Surrogate-model predictions for possibly hypothetical materials:

[ML-r2SCAN+rVV10] CN₃O₄F₄ (Cc, #9): average volume per atom = 12 Å^3/atom
[ML-DFT (r2SCAN)] YZn₂Ga₂Co₉ intermetallic (I4/mcm, #140): average volume per atom = 13 Å^3/atom
[ML-DFT (r2SCAN)] Hf₂Ni₃PdAl₂ intermetallic (P-4m2, #115): average volume per atom = 14 Å^3/atom
[ML-r2SCAN+rVV10] titanium iron boride (TiFeB₂) (P6₃/mmc, #194): average volume per atom = 9.1 Å^3/atom